Surrogate-model predictions for possibly hypothetical materials (not calculations)

We ran ML-r2SCAN+rVV10 on the rhombohedral RbErO₂(101̄1)/cubic CdS(111)A interface, lattice match 2 (remark: this method failed a lab check) and found that its ideal work of separation is 0.90 J m-2.